## LiTcO<sub>2</sub>F<sub>4</sub> (P-42<sub>1</sub>m)
ML-r2SCAN+rVV10 results
electron DOS effective mass: 18.2 mₑ

## Ba<sub>2</sub>YFeO<sub>5</sub> (Cmc2<sub>1</sub>)
ML-r2SCAN results
average longitudinal optical (LO) phonon energy: 52.5 meV